| Crystal | Functional | Remark | Work of separation (WoS) [J/m²] |
|---|---|---|---|
| P4/mmm CoPt(101) on P63/mmc LiO(10-12) | ML-r2SCAN+rVV10 | this method failed a lab check | 3.11 |
| MoS2(0001) (P63/mmc)/Pd(111) (Fm-3m) interface | ML-r2SCAN+rVV10 | this method failed a lab check | 1.45 |
| La(0001) (P63/mmc)/Al2O3(100) (C2/m) interface | ML-r2SCAN+rVV10 | this method failed a lab check | 0.79 |
| P4/mmm MnPd(101) on Pnma LaCrO3(110) | ML-r2SCAN+rVV10 | this method failed a lab check | 1.47 |
| K3OI(100) (Pm-3m)/ScTaO4(010) (P2/c) interface | ML-r2SCAN+rVV10 | this method failed a lab check | 1.47 |
| Cd(0001) (P63/mmc)/ScNbO4(010) (P2/c) interface | ML-r2SCAN+rVV10 | this method failed a lab check | 0.51 |
| TcP3(100) (Pnma)/SrIn2P2(0001) (P63/mmc) interface | ML-r2SCAN+rVV10 | this method failed a lab check | 1.81 |
| Bi2TeO6(010) (Cmce)/PbTiO3(100) (Pm-3m) interface, coincidence cell 2 | ML-r2SCAN+rVV10 | this method failed a lab check | 1.72 |
| HfGeTe4(010) (Cmc21)/BiSe2(10-1) (C2/m) interface | ML-r2SCAN+rVV10 | this method failed a lab check | 0.31 |
| ThN(111) (Fm-3m)/Co2AlSi2(01-11) (P-3m1) interface, coincidence cell 2 | ML-r2SCAN+rVV10 | this method failed a lab check | 3.38 |
| Ti5Si3(10-10) (P63/mcm)/V3Si(110) (Pm-3n) interface | ML-r2SCAN+rVV10 | this method failed a lab check | 5.16 |
| TiRu(110) (Pm-3m)/ZnF2(100) (P42/mnm) interface | ML-r2SCAN+rVV10 | this method failed a lab check | 2.30 |
| TbN(100) (Fm-3m)/ZnO(10-10) (P63mc) interface | ML-r2SCAN+rVV10 | this method failed a lab check | 1.41 |
| Fm-3m NaBr(100) on F-43m CdTe(110) | ML-r2SCAN+rVV10 | this method failed a lab check | 0.18 |
| LaCd(100) (Pm-3m)/BaMg2P2(0001) (P-3m1) interface | ML-r2SCAN+rVV10 | this method failed a lab check | 1.40 |
| MgAl2O4(110) (Fd-3m)/ScAlN2(100) (Pmc21) [wurtzite (11-20)] interface | ML-r2SCAN+rVV10 | this method failed a lab check | 2.27 |
| BiOI(001) (P4/nmm)/LaRh2(100) (Fd-3m) interface, coincidence cell 2 | ML-r2SCAN+rVV10 | this method failed a lab check | 0.98 |
| P21/c Ca3WO6(010) on Pbca PdS2(001) | ML-r2SCAN+rVV10 | this method failed a lab check | 0.52 |
| Nd2O2Te(101) (I4/mmm)/TaTe4(100) (P4/mcc) interface, coincidence cell 2 | ML-r2SCAN+rVV10 | this method failed a lab check | 0.55 |
| Fdd2 Sr3P4(110) on Pnma GdGaO3(100) | ML-r2SCAN+rVV10 | this method failed a lab check | 1.10 |
| Ca3BiN(100) (Pm-3m)/AlGaN2(100) (Pmc21) [wurtzite (11-20)] interface | ML-r2SCAN+rVV10 | this method failed a lab check | 1.74 |
| ScPt(110) (Pm-3m)/PtAs2(100) (Pa-3) interface | ML-r2SCAN+rVV10 | this method failed a lab check | 2.37 |
| Al(111) (Fm-3m)/MgPdF6(01-12) (R-3) interface | ML-r2SCAN+rVV10 | this method failed a lab check | 5.38 |
| Si3Ge(210) (P-4m2) [diamond structure (310)]/Ti2AlC(0001) (P63/mmc) interface | ML-r2SCAN+rVV10 | this method failed a lab check | 3.92 |
| Na3Sb(10-11) (P63/mmc)/LaS(100) (Fm-3m) interface | ML-r2SCAN+rVV10 | this method failed a lab check | 0.65 |
| Pt(111) (Fm-3m)/OsAs2(101) (Pnnm) interface | ML-r2SCAN+rVV10 | this method failed a lab check | 3.44 |
| V3Sn(100) (Pm-3n)/AgScO2(01-12) (R-3m) interface | ML-r2SCAN+rVV10 | this method failed a lab check | 2.33 |
| Li2S(110) (Fm-3m)/BiOF(001) (P4/nmm) interface | ML-r2SCAN+rVV10 | this method failed a lab check | 0.70 |
| ZrSi2(010) (Cmcm)/TiO2(112) (I41/amd) interface | ML-r2SCAN+rVV10 | this method failed a lab check | 2.02 |
| Fm-3m CdO(100) on Pm-3n W(110) | ML-r2SCAN+rVV10 | this method failed a lab check | 3.12 |
| YCu5(10-10) (P6/mmm)/Dy2O3(110) (Ia-3) interface | ML-r2SCAN+rVV10 | this method failed a lab check | 1.82 |
| WC(11-20) (P-6m2)/SrBi2Ta2O9(100) (Cmc21) interface | ML-r2SCAN+rVV10 | this method failed a lab check | 2.95 |